Estimated by a model fitted to DFT

{"compound": "I4/m Nb4N5(001) on Fm-3m NaH(100)", "method": "ML-r²SCAN+rVV10", "remark": "this method failed a lab check: work of separation", "interfacial work of separation [J m⁻²]": 1.24}